Machine-learning estimates, not calculations

- GeO2, diffusing Pd interstitials with charge +3, rutile: estimated r2SCAN migration barrier 1.14 eV
- ZrO2 in P21/c, Be_Zr with a neighbouring V_Zr in the -6 charge state, monoclinic: ML-estimated r2SCAN diffusion barrier 1.88 eV
- α-Al2O3, Ru_int [0]: ML-predicted r2SCAN migration energy 2.07 eV